ML-r²SCAN with hybrid band edges predicts that amorphous Si0.8Ga0.2O1.9 on monolayer MoTe2 (remark: a learned potential made the glass; this method failed a lab check) has an electron barrier of 1.53 eV.